# A fitted model's guesses for real and hypothetical materials (not simulated directly)

## In0.3125Ga0.6875As/AlSb on GaAs(001)
ML-HSE06 + spin-orbit coupling results
remark: this method failed a lab check
conduction band offset ΔEc (positive if lower in In0.3125Ga0.6875As): 0.29 eV

## Sr2CuAsP [Pmmn], (100) surface
ML-BEEF-vdW, on RPBE's structures results
adsorption energy ΔE_H calculated with the BEEF-vdW functional: -0.29 eV